Values estimated by a neural network for materials that may not exist

crystal  space group  system  functional  specific surface energy [J/m²]
Dy₂MgS₄  Cmc2₁  (100) surface plane  ML-r2SCAN+rVV10  1.0